Machine-learning estimates, not calculations

Within surrogate HSE06, Te at a site normally held by Si adjacent to one N atom in place of a host C atom in 3C-SiC in F-43m is found to have a binding energy of the pair in charge state +2 of -0.67 eV. A single Ti atom replacing Zn as a nearest neighbour of the Al_Zn substitutional defect in sphalerite ZnTe was studied in surrogate HSE06, where its binding energy for Al_Zn(+1) + Ti_Zn(0) → Al_Zn–Ti_Zn(+1) equals 0.15 eV.